Predictions of a model fitted to DFT for known or invented materials:

ML-HSE06 with spin–orbit coupling gives the interface of GaAsSb (Sb fraction 0.5) with In0.5625Al0.1875Ga0.25As on InP(001) (remark: this method failed a lab check) a valence band offset ΔE_v (positive if lower in In0.5625Al0.1875Ga0.25As) of 0.5 eV. ML-r2SCAN+rVV10 with HSE06 band edges gives a nitrogen dopant on a selenium site (NSe) in MgZnBe2Se4 (I-4, No. 82) (remark: further charges may be stable) a transition level ε(-1/0) measured from the VBM of 0.3 eV. an ML model of an optimally tuned hybrid with spin-orbit coupling gives Li5SbSe (I41md) a predicted electronic band gap of 2.2 eV. ML-r2SCAN+rVV10 with HSE06 band edges gives the monoclinic ZnWO4(010)/InSe(0001) (P-6m2) heterointerface a valence band offset ΔE_v (positive if lower in InSe) of -2.3 eV. ML-r2SCAN with HSE06 band edges predicts that a tellurium vacancy (VTe) in Be4TeSe3 (P-43m, No. 215) (remark: further charges may be stable) has a transition level ε(-1/0) measured from the VBM of 2.5 eV. ML-r2SCAN gives Ta7Nb12N20 (R3, No. 146) a predicted electronic band gap of 0.0 eV. ML-r2SCAN+rVV10 predicts that Ga0.2Ge0.35Se0.45 glass (remark: a learned potential made the glass) has a Young's modulus E of 41 GPa. ML-r2SCAN+rVV10 predicts that tetragonal Co2B(110) on top of cubic Ar(100) (remark: this method failed a lab check) has a work of separation of 0.2 J/m². ML-r2SCAN+U predicts that MnTiF6 (manganese(II) hexafluorotitanate) (Fm-3m, No. 225) has a hole effective mass of 9 mₑ. ML-r2SCAN+rVV10 predicts that a (20-1) slab of YI3 (yttrium(III) iodide) (P2_1/m, No. 11) has an E_surf of 0.1 J/m². ML-HSE06 predicts that BaAu2SnO4 (C222_1, No. 20) has a high-frequency relative permittivity of 4.9. ML-r2SCAN+rVV10 predicts that CuPd(110)/SrO-terminated SrTiO3(001) (remark: this method failed a lab check) has a work of separation of 1.0 J/m². ML-r2SCAN+rVV10 predicts that Ba0.45Ti0.42Ta0.13O1.615 glass (remark: a learned potential made the glass) has a Young's modulus E of 60 GPa. ML-r2SCAN+rVV10 with HSE06 band edges predicts that the rhombohedral B6As(10-11)/cubic GaAs(110) heterointerface has a valence band offset ΔE_v (positive if lower in GaAs) of -1.1 eV. ML-r2SCAN gives a-HfO2 with a Mn overlayer, with 4.5 interfacial O atoms per nm² (remark: a learned potential made the glass; this method failed a lab check) a WF_eff of 4.4 eV. ML-r2SCAN+U predicts that Ba6Ni5PtCO19 (100) (C2/c, No. 15) has an E_surf of 0.8 J/m². ML-r2SCAN+rVV10 gives CsBiHgS3 (Cmcm, No. 63) a predicted electronic band gap of 1.5 eV. ML-r2SCAN+U+rVV10 gives MnSn2F12 (P-1) an elastic shear modulus of 22 GPa. ML-RPBE predicts that AlPd2In2 (11-21) (P-3m1, No. 164) has a RPBE adsorption energy of CO of -0.6 eV. ML-r2SCAN+rVV10 predicts that Sb0.47P0.09Te0.27Se0.17 glass (remark: a learned potential made the glass) has a density of 5.6 g cm⁻³. an ML model of a dielectric-dependent hybrid with spin–orbit coupling gives Ba0.5Pb0.5SnO3/La0.5Y0.5LuO3 on BaSn0.5Ti0.5O3(001) (remark: this method failed a lab check) a conduction band offset ΔE_c (positive if lower in Ba0.5Pb0.5SnO3) of 3.9 eV. ML-r2SCAN gives 6H-SiC(000-1) contacted by Ni3Ge a γ_int of 1.2 J/m². ML-r2SCAN with HSE06 band edges gives F on S's site in Mg4P6N12S (I-43m) (in the growth that favours it most) (remark: further charges may be stable) a defect formation enthalpy with the Fermi energy at midgap of 0.7 eV. ML-r2SCAN predicts that Ca3GaP3 (P4/ncc) has an elastic shear modulus of 33 GPa. ML-r2SCAN+rVV10 predicts that Fm-3m Ag(111) on Fm-3m LiCl(100) (remark: this method failed a lab check) has a work of separation of 0.4 J/m². ML-r2SCAN predicts that Hf12ZnIn3 (P4/mmm, No. 123) has a predicted electronic band gap of 0.0 eV. ML-r2SCAN+rVV10 gives Mn2AlTe4 (P2_1/m, No. 11) an E_f of -0.5 eV atom⁻¹. ML-HSE06 predicts that C on O's site in SrWO4 (I41/a) (remark: further charges may be stable) has a transition level ε(-1/0) measured from the VBM of 3.9 eV. ML-r2SCAN+rVV10 predicts that silicon yttrium oxynitride glass (Y/(Si+Y) = 0.21, N/(N+O) = 0.32) (remark: a learned potential made the glass) has a formation energy E_f of -2.5 eV atom⁻¹. ML-r2SCAN predicts that FeCo3N (Cm, No. 8) has an elastic shear modulus of 88 GPa. ML-r2SCAN predicts that Ca3ScZn2 (Immm, No. 71) has a plasma frequency of 2.7 eV. ML-PBEsol predicts that Hf3V6Zn2N7 (I4_1/amd, No. 141) has an elastic shear modulus of 139 GPa.